Machine-learning estimates for possibly hypothetical materials

According to ML-r2SCAN+rVV10, the (10-3) surface of Cd2SbP2I (Pm) has an ionization energy of 5.3 eV. According to ML-r2SCAN+rVV10, Fm-3m SrF2(111) on P4mm BaTiO3(100) (remark: this method failed a lab check) has a work of separation of 0.9 J/m². According to ML-r2SCAN with HSE06 band edges, Sc on Po's site in PoTe2 (Fm-3m) (in the growth that favours it most) (remark: further charges may be stable) has a formation energy with Fermi level in mid gap of 0.3 eV. At the ML-DFT (r2SCAN) level, a dilute Ag solute in palladium (Fm-3m) shows a heat of solution from its element of 0.0 eV. According to ML-RPBE, PrFe2(1 1 1) surface (Fd-3m) has an adsorption energy of O by RPBE of -1.8 eV. According to ML-r2SCAN+rVV10, mercury tungstate(0 1 2) surface (P2_1/c) has a surface energy of 0.6 J/m2. At the ML-r2SCAN+rVV10 level, the TiGeTe3 homobilayer (remark: this method failed a lab check) shows a work of separation of 0.32 J/m². According to ML-r2SCAN+rVV10 with HSE06 band edges, a cubic CoSi2(111)/TiO2(101) (P4_2/mnm) Schottky contact (remark: this method failed a lab check) has an electron barrier of 0.5 eV. At the ML-DFT (r2SCAN) level, Pd2Pt2VAl3(1 0 1) surface (P2_1) shows an adsorption energy of CH3 by r2SCAN of 0.2 eV. At the ML-DFT (r2SCAN) level, CaLaCuSe2S (Cmcm) shows a mean electron effective mass of 0.7 m_e. According to ML-RPBE, CaTaGa(1 0 1) surface (Pnma) has an adsorption energy of H by RPBE of -0.9 eV. At the ML-r2SCAN+rVV10 level, a-B0.933C0.067:H (11 at.% H, 2.289 g/cm3) (remark: a learned potential made the glass) shows a Young's modulus of 327 GPa. At the ML-DFT (r2SCAN) level, Pr4ZrScNi26Ru (P4mm) (remark: 4f levels left out) shows an estimated band gap of 0.0 eV. According to ML-r2SCAN+rVV10, a-Hf–Te–Ge–O (29.3 at.% Hf, 2.7 at.% Te, 1.3 at.% Ge and 66.7 at.% O) (remark: a learned potential made the glass) has a formation energy of -3.4 eV/atom. According to ML-DFT (r2SCAN), MoCr5 (Cmmm) has a bulk modulus of 128 GPa. According to ML-DFT (r2SCAN), a-Si-Al-La-O (cation ratio Si:Al:La = 53:34:13) (remark: a learned potential made the glass) has an estimated gap with tail states of 4.3 eV. At the ML-r2SCAN0 level, Ca2ZrO4 (I4/mmm) shows a static dielectric constant of 51. At the ML-r2SCAN+rVV10 level, Tl4Ge3Te6Pb (Pnma) shows an estimated band gap of 0.7 eV. At the ML-r2SCAN+rVV10 level, Sr2MgBi2F6 (C2/c) shows a hole mass of 0.5 m_e. According to ML-DFT (r2SCAN), Cr7RuN16 (P-6m2) has a shear modulus of 236 GPa. According to ML-r2SCAN+rVV10, La2Ge2Bi (Cmmm) has a plasma frequency of 3.8 eV. According to ML-DFT (r2SCAN), Ti8ON7 (Fm-3m) has a plasma energy in r2SCAN of 4.9 eV. At the ML-hybrid DFT (HSE06) level, a carbon dopant on an arsenic site in Bi3AsTe6 (R3m) (remark: further charges may be stable) shows a transition level above valence band (0/-1) of 0.1 eV. According to ML-DFT (r2SCAN), the (110) surface of SrCa7V8O28 (C2/m) has an ionization energy of 6.8 eV. According to ML-DFT (r2SCAN), LaLiGe2(1 1 3) surface (P4/nmm) has a work function of 3.4 eV. At the ML-hybrid DFT (HSE06) level, Ni2C6P2O9 (P-43m) shows an estimated band gap of 4.7 eV. At the ML-r2SCAN+rVV10 level, the TiTeSe4 homobilayer (remark: this method failed a lab check) shows a work of separation of 0.29 J/m². At the ML-r2SCAN, from the Fermi surface level, Hf12Co3Os9N4 (I4/mmm) shows a mean plasma frequency of 2.6 eV. According to ML-DFT (r2SCAN), Ba2ReF8(1 0 0) surface (C2/m) has an ionization energy of 5.5 eV. According to ML-DFT (r2SCAN), Ni6In2C (P4/mmm) has a bulk modulus of 186 GPa. According to ML-r2SCAN+rVV10, Th3Ta3In2Cu9Se6Cl27 (R3m) has a hole mass of 8 m_e. At the ML model of the study of adsorption in HSE06 (starting from r2SCAN's structures) level, Zr3Ge(1 1 0) surface (P4_2/n) shows an adsorption energy of N by HSE06 of -2.4 eV.